Learned estimates of DFT results for real and hypothetical materials (not first-principles results)

a-Ga11Ge10Se50S29 by an ML model of a learned potential => density 3.62 g/cm³
CsV3[LaTe2O8(OH)2]2·2H2O (C2/m) by ML-HSE06 hybrid DFT => electronic permittivity 3.40
triclinic GaLi3P2 (P-1, no. 2), (1-10) face, from the bulk band edges by ML-r2SCAN+rVV10 => ionization potential 3.91 eV
a-Si0.67La0.19Al0.14O0.77N0.71 by ML-r2SCAN meta-GGA (remark: a learned potential made the glass) => static dielectric constant 11.2